Surrogate-model predictions

quartz-type GeO2, nearest-neighbour pair of a vacant Ge site and one Br atom in place of a host O atom by ML-estimated HSE06 → binding energy (positive if they attract) (Br_O(+1) + v_Ge(-2) → Br_O–v_Ge(-1)) 4.79 eV
wurtzite GaN, nearest-neighbor pair of a Li interstitial and C replacing a Ga atom by ML-HSE06 → binding energy of the +1 complex 0.66 eV
diamond cubic Si [Fd-3m], Bi on Si's site next to interstitial vanadium (V, which isn't a vacancy) by surrogate hybrid DFT (HSE06) → association energy for neutral defects (energy cost of separating the pair) 0.55 eV
bulk 2H-WSe2, Al on W's site next to Mg on W's site by estimated HSE06 → complex binding energy for total charge -3 0.16 eV
polar orthorhombic HfO2, complex of Sc in place of one Hf atom and a W_Hf substitution by ML-estimated HSE06 → binding energy for E_F pinned at mid-gap 0.43 eV
zinc-blende AlAs [F-43m], Mg_Al substitutional defect and one Be atom in place of a host Al atom side by side by ML-estimated HSE06 → neutral-state association energy -0.35 eV
bixbyite In2O3 [Ia-3], single C atom replacing O and Na substituting for In on neighbouring sites by ML-estimated HSE06 → binding energy (positive if they attract) (Fermi level at the conduction band's bottom) 3.09 eV
3C-SiC [F-43m], nearest-neighbor pair of a Ni interstitial and interstitial Co by ML-predicted HSE06 → pair binding energy (Co_i(+1) + Ni_i(0) → Co_i–Ni_i(+1)) 0.35 eV
diamond (C), substitutional Se on the C sublattice next to a missing C atom by surrogate HSE06 → energy released by the reaction Se_C(+2) + v_C(-1) → Se_C–v_C(+1) 7.69 eV
ZB GaAs, 1NN complex of one Ca atom in place of a host Ga atom with a vacancy on the As sublattice by estimated HSE06 → binding energy for all-neutral constituents 2.15 eV
β-Si3N4, nearest-neighbor pair of silicon replacing a nitrogen atom and a S_N substitution by ML-estimated HSE06 → association energy for S_N(-1) + Si_N(-1) → S_N–Si_N(-2) 0.3 eV
monoclinic ZrO2, C on O's site next to interstitial O by ML-estimated HSE06 → binding energy (Fermi level at the host's own trapped hole's level) -1.78 eV